Estimates, from a fitted model

For each compound: ML-estimated band gap [electron-volts]; ML-estimated linear thermal expansion coefficient [10⁻⁶/K]
B12 H10 Ni1 O24 = 4.4 19.6
Li8 N2 O1 = 2.8 21.8
Nd6HgSe10 = 1.8 12.9
K1 Tb1 Te3 Zn1 = 1.7 21.4
Ag2CrCl5N = 2.1 24.0
Al3 Er1 K6 S12 Zn3 = 3.6 22.2
Ni1 S6 Sr2 W1 = 1.0 14.8
Cr2 O8 Ti1 = 1.8 12.0
Tl2.1Na0.9AsSe3 = 1.5 24.0
Sn₀.₈₆Ca₀.₁₄Se = 0.79 18.1
As2 Ba1 Cs2 S6 = 2.7 25.8
AgNd2O3Cl = 3.2 12.4
FeAgPtS4 = 0.67 9.4
Ga₀.₈Mn₀.₂N = 2.5 4.6
Zn₀.₉₉Sm₀.₀₁O = 3.3 4.4
Br4 I2 Rb2 Te1 (No. 225) = 1.6 39.1
Cr4 K2 Se13 = 0.9 19.5
Ga1.9Al0.1O3 = 5.1 6.6
Be3As2 = 1.3 11.1
Ni₁.₉Cu₀.₁GeO₄ (No. 141) = 3.4 9.1
Na₀.₉₅ScAg₀.₀₅Te₂ = 1.3 20.7
FeTlAg2S3 (Pnma) = 1.2 14.7
AlAsSe₃.₈₄O₀.₁₆ = 1.8 13.3
Ag0.5K1.5Te (P21/c) = 2.4 29.2
Ca1 Mg1 Se4 Sn1 (No. 43) = 1.9 12.5
KGaSnS4 = 2.8 19.2
C₂Ce₃.₉Cl₉La₁.₁ = 2.3 16.9
Ag1 Na1 Se1 = 1.2 27.4
Cd1 Ge1 Sr1 Te4 = 1.1 16.3
Ca1 Ir2 O9 Pb3 = 0.28 10.8
Cu0.64Mn0.36SeO3 (Pnma) = 2.6 14.6
Na₀.₁Cu₀.₉Cr₅S₈ = 1.0 9.3